Within ML-r2SCAN+rVV10 with HSE06 band edges, P63/mmc V2AlC(0001) on C2/m Gd3BiO3(001) (remark: this method failed a lab check; 4f levels left out) is found to have an electron injection barrier of 0.93 eV.
Within ML-r2SCAN+rVV10 with HSE06 band edges, Cmcm ZrSi2(010) on P21/c ZrO2(110) (remark: this method failed a lab check) is found to have an electron injection barrier of 1.02 eV.
I41/amd Sn(110) on P63mc CdS(10-10) was studied in ML-r2SCAN+rVV10 with HSE06 band edges (remark: this method failed a lab check), where its electron injection barrier equals 0.44 eV.
Within ML-r2SCAN+rVV10 with HSE06 band edges, a hexagonal carbon(0001) contact on cubic zinc sulfide (100) (remark: this method failed a lab check) is found to have an electron injection barrier of 2.20 eV.
Within ML-r2SCAN+rVV10 with HSE06 band edges, a cubic calcium(100) contact on tin selenide (100) [Pnma] (remark: this method failed a lab check) is found to have an electron injection barrier of -0.07 eV.
a hexagonal Pt2B(0001) contact on cubic barium telluride (100) was studied in ML-r2SCAN+rVV10 with HSE06 band edges (remark: this method failed a lab check), where its electron injection barrier equals 0.50 eV.
an orthorhombic zirconium monosilicide (111) contact on orthorhombic Pb2OClF(010) was studied in ML-r2SCAN+rVV10 with HSE06 band edges (remark: this method failed a lab check), where its electron injection barrier equals 0.43 eV.
a hexagonal Hf5Ge3(10-10) contact on tetragonal InGaAs2(100) [zincblende (110)] was studied in ML-r2SCAN+rVV10 with HSE06 band edges (remark: this method failed a lab check), where its electron injection barrier equals 0.02 eV.
a tetragonal tin(110) contact on tetragonal Cu2ZnSiTe4(001) was studied in ML-r2SCAN+rVV10 with HSE06 band edges (remark: this method failed a lab check), where its electron injection barrier equals 0.50 eV.
Within ML-r2SCAN+rVV10 with HSE06 band edges, Cmcm ZrSi(010) on I4/mmm CaO2(001) (remark: this method failed a lab check) is found to have an electron injection barrier of 3.16 eV.
a L21 Co2FeAl(110) contact on cubic bismuth orthosilicate (100) was studied in ML-r2SCAN+rVV10 with HSE06 band edges (remark: this method failed a lab check), where its electron injection barrier equals 2.38 eV.
Within ML-r2SCAN+rVV10 with HSE06 band edges, a L10 NbIr(100) contact on titanium dioxide (112) [I41/amd] (remark: this method failed a lab check) is found to have an electron injection barrier of 0.21 eV.
a fcc aluminum(111) contact on tetragonal CdZnTe2(001) [zincblende (100)] was studied in ML-r2SCAN+rVV10 with HSE06 band edges (remark: this method failed a lab check), where its electron injection barrier equals 0.80 eV.
Within ML-r2SCAN+rVV10 with HSE06 band edges, a hexagonal PtSn(10-11) contact on trigonal BaMg2Sb2(0001) (remark: this method failed a lab check) is found to have an electron injection barrier of 0.57 eV.
a cubic BaMoO3(111) contact on 4H silicon carbide (10-10) was studied in ML-r2SCAN+rVV10 with HSE06 band edges (remark: this method failed a lab check), where its electron injection barrier equals 1.76 eV.
a cubic ZrIr3(100) contact on tetragonal tellurium dioxide (101) was studied in ML-r2SCAN+rVV10 with HSE06 band edges (remark: this method failed a lab check), where its electron injection barrier equals 1.75 eV.
Within ML-r2SCAN+rVV10 with HSE06 band edges, an orthorhombic iridium monosilicide (011) contact on hexagonal gallium nitride (11-20) (remark: this method failed a lab check) is found to have an electron injection barrier of 0.97 eV.
R-3m Bi(0001) on Fm-3m SrSe(100) was studied in ML-r2SCAN+rVV10 with HSE06 band edges (remark: this method failed a lab check), where its electron injection barrier equals 1.70 eV.
Within ML-r2SCAN+rVV10 with HSE06 band edges, a cubic Cu3Au(100) contact on orthorhombic dicalcium germanide (001) (remark: this method failed a lab check) is found to have an electron injection barrier of 0.57 eV.
Within ML-r2SCAN+rVV10 with HSE06 band edges, a hexagonal Ti2AlC(0001) contact on trigonal strontium metaantimonate (10-11) (remark: this method failed a lab check) is found to have an electron injection barrier of 0.50 eV.
P63/mmc TaS2(0001) on Fm-3m CdF2(111) was studied in ML-r2SCAN+rVV10 with HSE06 band edges (remark: this method failed a lab check), where its electron injection barrier equals 2.16 eV.
Within ML-r2SCAN+rVV10 with HSE06 band edges, I-4 Zr3Te(100) on P3121 Te(10-10) (remark: this method failed a lab check) is found to have an electron injection barrier of 0.47 eV.
P63/mmc Dy(10-11) on P21/c HfO2(10-1) was studied in ML-r2SCAN+rVV10 with HSE06 band edges (remark: this method failed a lab check; 4f levels left out), where its electron injection barrier equals 0.97 eV.
Within ML-r2SCAN+rVV10 with HSE06 band edges, a cubic Pd3Sn(111) contact on tetragonal InGaSb2(100) [zincblende (110)] (remark: this method failed a lab check) is found to have an electron injection barrier of -0.07 eV.
Within ML-r2SCAN+rVV10 with HSE06 band edges, a fcc aluminum(100) contact on ZnMg2N2(0001) [P-3m1] (remark: this method failed a lab check) is found to have an electron injection barrier of 0.91 eV.
Within ML-r2SCAN+rVV10 with HSE06 band edges, Pnma NiSi(001) on Fm-3m CsF(110) (remark: this method failed a lab check) is found to have an electron injection barrier of 1.84 eV.
a body-centered tetragonal indium(110) contact on tetragonal bismuth oxychloride (001) was studied in ML-r2SCAN+rVV10 with HSE06 band edges (remark: this method failed a lab check), where its electron injection barrier equals -0.36 eV.
Within ML-r2SCAN+rVV10 with HSE06 band edges, a cubic calcium(111) contact on trigonal CaO2H2(0001) (remark: this method failed a lab check) is found to have an electron injection barrier of 0.91 eV.
a tetragonal niobium arsenide (101) contact on monoclinic lutetium tantalate (010) was studied in ML-r2SCAN+rVV10 with HSE06 band edges (remark: this method failed a lab check), where its electron injection barrier equals 0.96 eV.
Within ML-r2SCAN+rVV10 with HSE06 band edges, I4/mmm In(110) on P-43m Cu3TaS4(110) (remark: this method failed a lab check) is found to have an electron injection barrier of 1.35 eV.
Within ML-r2SCAN+rVV10 with HSE06 band edges, a cubic AuZn(111) contact on orthorhombic RuGa2(001) (remark: this method failed a lab check) is found to have an electron injection barrier of 0.82 eV.
Within ML-r2SCAN+rVV10 with HSE06 band edges, Pm-3m LaSn3(110) on F-43m InSb(110) (remark: this method failed a lab check) is found to have an electron injection barrier of -0.16 eV.